Wherever a method is named below, the value is a machine-learned estimate of what it would give, not a calculation or measurement. Some random noise has been added.

With the ML-HSE06 functional, the pairwise binding energy for the 1NN complex of substitutional cobalt on the W site with substitutional bismuth on the Se site in 1L WSe₂ (remark: all defects neutral) works out to 1.1 eV.
For Mo at a substitutional site neighboring Co in an interstitial position (Mo<sub>Ge</sub>–Co<sub>i</sub>) in diamond-cubic germanium (Fd-3m, cubic), the association energy (neutral pair from neutral constituents, energy cost of separating the pair) expected from ML-HSE06 is 1.6 eV.
With ML-HSE06, the pair binding energy for neutral defects (positive means attraction) for a niobium–chlorine defect pair (Nb_i–Cl_O) in zircon-type hafnium silicate is -0.6 eV.
Next is ZrH on Si (110) with an extra cobalt atom between lattice sites at the interface (remark: an idealized interface), where ML-r²SCAN puts the segregation energy at -2.43 eV.
